Estimates for ideal, clean interfaces

When P42/mnm CrO2(110) on Pm-3m KMgF3(110) is calculated with ML-predicted r²SCAN+rVV10 (remark: this method failed a lab check: work of separation), the interface separation energy is 0.43 J m⁻².